Neural-network predictions for real and hypothetical materials:

P6 Ra2 Rb1 Sr4 [P2₁2₁2] | ML-r2SCAN+rVV10 shifted to the HSE06 gap | onset of direct absorption at 10 per μm 2.03 eV
Au1 Cu2 Zn2 [I4/mmm] | ML-r2SCAN meta-GGA | interband ε2 (0.75 eV) 34.8
Ni23 Pt19 [Cmmm] | ML-r2SCAN meta-GGA | absorption of a small sphere in water (700 to 1350 nm) 3.11 μm²/μm³
YF₃ (yttrium(III) fluoride) [P6₃/m] | ML-r2SCAN + spin-orbit coupling | valence spin splitting coefficient α 0.0000 eV Å
(100)-oriented Ba1 Cu1 O3 Y1 surface [Cmcm] | ML-r2SCAN meta-GGA | predicted gap at face 2.16 eV
YPt3Si [P4mm] | ML-r2SCAN meta-GGA | interband ε2 (3 eV) 12.0
Ba3 Br1 La1 Se4 [I4/mcm] | ML-r2SCAN+rVV10 and r2SCAN | total infrared intensity 1909 km/mol
As4 Pa1 Sr2 Y1 [P2/m] | ML-r2SCAN+rVV10 shifted to the HSE06 gap | refractive index at 589 nm 3.59
Hg3Ge20H18N3O7 [P41212] | ML-r2SCAN+rVV10 shifted to the HSE06 gap | birefringence at 589 nm 0.122
Au1 Ca1 Ga2 Pd5 [Amm2] | ML-r2SCAN meta-GGA | permittivity at 633 nm (ε2) 17.6
Zr13Zn2Ga2Ru7 [Immm] | ML-r2SCAN meta-GGA | spin polarisation of current 2 %
B1 Be4 P1 S4 [R3m] | ML-r2SCAN+rVV10 | volume 13.5 Å³ per atom
Al3 Sn2 Zn2 [C2/m] | ML-r2SCAN meta-GGA | cohesive energy with spin-orbit coupling 2.65 eV/atom
Cu1 Ni3 Pd4 [C2/m] | ML-r2SCAN meta-GGA (remark: probably metallic, and in good metals electrons carry most of the heat) | minimum lattice thermal conductivity 0.99 W/(m K)
O6 Sc2 Sr1 Ti1 [R3] | ML-HSE06 hybrid DFT | birefringence 0.076
Cs1 Nb1 S5 [P2₁/c] | ML-r2SCAN meta-GGA | volume 27.1 Å³ per atom
Ti4 Zn1 Zr1 [P4/mmm] | ML-r2SCAN meta-GGA | daylight through a 10 nm film 23.4 %
NbPd2Ni [P4/mmm] | ML-r2SCAN meta-GGA | cohesive energy 5.05 eV/atom
Fe1 Ga1 Si1 Sr1 [F4̄3m] | ML-r2SCAN meta-GGA | elastic constant (C44) 32.9 GPa
F8 Lu1 Na2 Y1 [I4̄m2] | ML-r2SCAN shifted to the HSE06 gap | Abbe number 106
Ba1 O1 Sn1 Te1 [Pnma] | ML-r2SCAN + spin-orbit coupling | valence spin splitting 0.00 meV
Al17 W4 [C2/c] | ML-r2SCAN meta-GGA | wavelength (dip in reflectance) 541 nm
Pt4 Sc1 Sn12 [Im3̄] | ML-r2SCAN meta-GGA | sunlight absorbed by an opaque piece 36.2 %
As1 K3 O3 [I4cm] | ML-r2SCAN meta-GGA | largest longitudinal e 0.19 C/m²